All results below come from a machine-learned surrogate that estimates what the named method would give; none is a calculation or measurement. Some random noise has been added.

Going by estimated r2SCAN, the interfacial dopant segregation energy for Be substituting for Si at the junction of Cu and Si(110) (remark: an idealized interface) should be about -1.3 eV.
Our estimated HSE06 estimate of the pair binding strength (energy by which the neutral pair lies below its separate neutral constituents) for a single Hf vacancy paired with Be at a site normally held by Zr at nearest-neighbour distance in HfZrO4 (Pc) is 0.63 eV.
What does estimated HSE06 give for the association energy (energy released on pairing, with all species neutral) of the 1NN complex of substitutional C on the Se site with an added vanadium atom on top of the layer in monolayer MoSe2? about 2.3 eV.
In the estimated r2SCAN+rVV10 description of Al(111) on Nb-ended aluminium diboride-type NbB2(0001) with 1.7e14 C atoms per square centimetre trapped beneath the film (remark: this method has passed no lab check, and failed one on pairs that react), the relaxed separation work (lower of the values for leaving the impurity on the film or on the substrate) is 4.23 J/m².
For reference, the estimated HSE06 complex binding energy (sum of the two neutral formation energies minus that of the neutral pair) for a defect pair in GeO2 (P42/mnm) with substitutional Si on the O site next to S on the O sublattice is -0.8 eV.
[estimated HSE06] The pair dissociation energy (energy needed to split the neutral pair into isolated neutral defects) for one S atom in place of a host F atom and the Cl_F substitutional defect on neighbouring sites in fluorite CaF2 is 0.2 eV.
For an interface holding F at 10.1 atoms per nm² between Pt(001) and delafossite-type PtCoO2(01-12) (remark: not checked against measurements), the estimated r2SCAN relaxed separation energy per unit area is about 1.43 J/m2.
Using estimated HSE06, we find that the pair binding energy (neutral charge states, negative if unbound) for the nearest-neighbour configuration of the Sb-on-C substitution and Fe at an interstitial site in SiC (P63mc) is 0.3 eV.
Based on estimated HSE06, the pair binding energy for the Bi-on-P substitution in the first coordination shell of F substituting for P in InP (remark: all defects neutral) is estimated at about 0.20 eV.
Going by estimated HSE06, the complex binding energy (sum of the two neutral formation energies minus that of the neutral pair) for Hf at an interstitial site in the first coordination shell of a substitutional Zn atom in Si should be 2.2 eV.
Property: interfacial segregation energy (energy at the preferred interface site, taking the semiconductor interior as zero); system: the W_i defect in the interfacial region of Fe/Ge(110) (remark: an idealized interface); estimated r2SCAN value: -3.1 eV.
Property: binding energy (drop in energy from two distant neutral defects to one neutral pair); system: C at a site normally held by Sb and one C atom in place of a host Sb atom side by side in zinc-blende GaSb; estimated HSE06 value: -0.6 eV.
In the estimated r2SCAN+rVV10 description of Al(111) deposited over C at a dose of 1.2e15 cm^-2 on calcium hexaboride-type LaB6(111) (remark: this method has passed no lab check, and failed one on pairs that react), the relaxed film-substrate work of separation is about 1.3 J/m2.
This section concerns the nearest-neighbour configuration of the Si-on-Hf substitution and one Se atom in place of a host O atom in polar orthorhombic HfO2, whose neutral complex binding energy in estimated HSE06 is 2.3 eV.
Estimated work of separation for the Ca(111)/C-ended tungsten carbide-type WC(0001) stack with an amount of Cl equivalent to 0.86 ML between the layers (remark: not checked against measurements) (estimated r2SCAN): 4.5 J/m².
In this work, the dopant segregation energy (best interface site relative to the semiconductor interior, negative if the interface is preferred) for interstitial S at the junction of V5Si3 and SiGe(001) (remark: an idealized interface) at the estimated r2SCAN level is -3.0 eV.
Estimated HSE06 binding energy (cost of moving the two defects far apart, all species neutral) for a single Hf interstitial immediately neighbouring a single Cl atom replacing P in zinc-blende InP: about 0.4 eV.
When the nearest-neighbour configuration of Ba occupying one Si site and one F atom in place of a host Si atom in Si (Fd-3m) (remark: all defects neutral) is treated with estimated HSE06, the pair binding energy is about 3.76 eV.
